CuRu2Nb [No. 123]
functional: ML-DFT (r2SCAN)
shear modulus: 108 GPa

FeBiBa4O8(2 0 1) surface [No. 65]
functional: ML-DFT (r2SCAN)
ionization energy: 3.48 eV

In0.1875Ga0.8125Sb/GaAs0.875Sb0.125 heterostructure on GaAs(001)
functional: ML-HSE06 + SOC
remark: this method failed a lab check
electron barrier from the first layer into the second: -0.08 eV

a-(In2O3)0.82(Ga2O3)0.11(Y2O3)0.07
functional: ML-DFT (r2SCAN)
remark: a learned potential made the glass
static dielectric constant: 15.9

Pb(100)/single-layer HfS2 contact
functional: ML-r2SCAN+rVV10 with HSE06 band edges
remark: this method failed a lab check
electron barrier: 0.26 eV

SnNi2Nb2Ac2O8 [No. 155]
functional: ML-hybrid DFT (HSE06)
remark: without LO-TO splitting
highest zone-center phonon: 754 cm⁻¹

cubic CoAl(111) covered by WC-type MoP(10-10), fit 3
functional: ML-r2SCAN+rVV10
remark: this method failed a lab check
work of separation: 4.38 J/m²

amorphous SiO2/HfO2 interface modified by an oxide layer of 75 at.% Zn and 25 at.% Th on a cation basis
functional: ML-DFT (r2SCAN)
remark: a learned potential made the glass; this method failed a lab check; the HfO2 is largely crystalline
threshold shift: -0.288 V

Pd23Se17 [No. 9]
functional: ML-r2SCAN+rVV10
predicted band gap: 0.00 eV

AuAl2(111)/single-layer h-BN contact
functional: ML-r2SCAN+rVV10 with HSE06 band edges
remark: this method failed a lab check
electron barrier: 2.41 eV

PdGa2I8 [C2/m]
functional: ML-r2SCAN+rVV10
hole mass: 2.48 m_e

AuCu2Mg8 [No. 12]
functional: ML-DFT (r2SCAN)
formation energy: -0.15 eV per atom

FeCd11As24 [C222]
functional: ML-r2SCAN+rVV10
predicted band gap: 0.20 eV

AmClF [No. 129]
functional: ML-DFT (r2SCAN)
remark: without LO-TO splitting
highest zone-center phonon: 286 cm⁻¹

WNdN3 [No. 161]
functional: ML-hybrid DFT (HSE06)
electronic permittivity: 10.2

tetragonal CsN3(110) covered by MAX-phase Ti2GaN(10-10)
functional: ML-r2SCAN+rVV10
remark: this method failed a lab check
work of separation: 0.26 J/m²

Al2ZnO4 [No. 227], Cu replacing Zn
functional: ML-DD-RSH-CAM
remark: further charges may be stable
transition level above valence band (0/-1): 5.44 eV

Ba2In2O5 [P4/mmm]
functional: ML-hybrid DFT (HSE06)
predicted band gap: 1.42 eV

SnMg2SiAs4 [No. 82], missing As atom, defect formation energy minimized over growth conditions
functional: ML-r2SCAN with HSE06 band edges
remark: further charges may be stable
formation energy with Fermi level in mid gap: 2.32 eV

Cd2SeTe(001) contacted by ScCu2Ga
functional: ML-r2SCAN with HSE06 band edges
remark: this method failed a lab check
electron barrier: -0.26 eV

SrCaMn2Zn4Ge2 [P3]
functional: ML-DFT (r2SCAN)
plasma frequency: 2.50 eV

Zn0.9375Mg0.0625S0.1875Se0.8125/In0.625Al0.375P heterostructure on Si(001)
functional: ML-HSE06 + SOC
remark: this method failed a lab check
electron barrier from the first layer into the second: 0.07 eV

Mn2Ni3BIr6 [R3m]
functional: ML-DFT (r2SCAN)
plasma frequency: 3.12 eV

ZnPd2Ba4 [No. 8]
functional: ML-DFT (r2SCAN)
formation energy: -0.38 eV per atom

brownmillerite-type Ca2Al2O5(010) contacted by hexagonal WN(10-10)
functional: ML-r2SCAN+rVV10 with HSE06 band edges
remark: this method failed a lab check
electron barrier: 1.96 eV

Ti5Mn3Li4O16(0 0 1) surface [No. 6], from the bulk band edges
functional: ML-r2SCAN+U
ionization energy: 4.98 eV

BiInZnO4 [No. 74]
functional: ML-DD-r2SCANH with spin-orbit coupling
predicted band gap: 2.66 eV

amorphous Si52Ta33Y15 oxynitride with 85% N
functional: ML-r2SCAN+rVV10
remark: a learned potential made the glass
density: 5.92 g/cm³

In0.1875Al0.8125P/Cd0.8125Mg0.1875S heterostructure on AlP(001)
functional: ML-HSE06 + SOC
remark: this method failed a lab check
electron barrier from the first layer into the second: -0.40 eV

a-B2O3-TiO2-Y2O3 (37.4 mol% TiO2 and 13 mol% Y2O3, balance B2O3)
functional: ML-r2SCAN with HSE06's shift
remark: a learned potential made the glass; this method failed a lab check
predicted Tauc gap: 4.43 eV

In0.5625Al0.4375As0.625P0.375/InP on InP(001)
functional: ML-HSE06 + SOC
remark: this method failed a lab check
electron barrier from the first layer into the second: -0.30 eV

SnNbAsO6 [No. 143]
functional: ML-DFT (r2SCAN)
bulk modulus: 37.7 GPa